According to ML-r2SCAN+U, KMnNdO6W [P21, no. 4] has a distance to the next valence band of its spin of 0.000 eV.
At the ML-r2SCAN meta-GGA level, LaCr2PaO8 [I-4m2] shows a distance to the next valence band of its spin of 0.058 eV.